Machine-learning estimates, not calculations

* Fd-3m Bi2Ru2O7(100) on Fm-3m Ag(111): surrogate r2SCAN+rVV10 work of separation (WoS) 1.14 J/m2
* MgCu2 (111)/Cr2AlC (0001) interface: surrogate r2SCAN+rVV10 work of separation (WoS) 4.32 J/m2
* NbB2 (10-11)/CaCd2Sb2 (01-11) interface: surrogate r2SCAN+rVV10 (remark: this method failed a lab check: work of separation) work of separation (WoS) 1.24 J/m2
* CaCO3 (10-14)/SrO (100) interface: surrogate r2SCAN+rVV10 work of separation (WoS) 0.5 J/m2
* Fm-3m AcH2(111) on Pm-3m ZrRu(111): surrogate r2SCAN+rVV10 work of separation (WoS) 2.6 J/m2
* hexagonal NbN (10-10)/TaS3 (10-1) interface: surrogate r2SCAN+rVV10 work of separation (WoS) 0.43 J/m2
* YbHg (110)/SiC (110) (F-43m) interface: surrogate r2SCAN+rVV10 (remark: this method failed a lab check: work of separation) work of separation (WoS) 2.26 J/m2
* Fdd2 Y3Ge5(011) on Cmcm YGe3(010): surrogate r2SCAN+rVV10 work of separation (WoS) 2.13 J/m2
* HfIr3 (111)/BaAg5 (0001) interface: surrogate r2SCAN+rVV10 work of separation (WoS) 2.93 J/m2
* VNi3 (001)/RuAl2 (001) interface: surrogate r2SCAN+rVV10 (remark: this method failed a lab check: work of separation) work of separation (WoS) 4.5 J/m2
* Zr (0001) bonded to M′-fergusonite-structured YTaO4 (010): surrogate r2SCAN+rVV10 (remark: this method failed a lab check: a work of adhesion's change between two substrates) interfacial cleavage energy 1.7 J/m2
* Na (110) bonded to cubic perovskite-structured SrMoO3 (110): surrogate r2SCAN+rVV10 (remark: this method has passed no lab check, and failed one on pairs that react) interfacial cleavage energy 0.8 J/m2
* Pb (100)/Na2O (111) interface: surrogate r2SCAN+rVV10 (remark: this method failed a lab check: work of separation) work of separation (WoS) 0.43 J/m2
* NiSi2 (111)/hexagonal GaN (10-10) interface: surrogate r2SCAN+rVV10 (remark: this method failed a lab check: work of separation) work of separation (WoS) 2.2 J/m2
* Pd7Se2 (100)/HfS2 (0001) interface: surrogate r2SCAN+rVV10 (remark: this method failed a lab check: work of separation) work of separation (WoS) 0.84 J/m2
* P63/mmc Ti2AlN(0001) on Fd-3m PrMg2(111): surrogate r2SCAN+rVV10 work of separation (WoS) 2.71 J/m2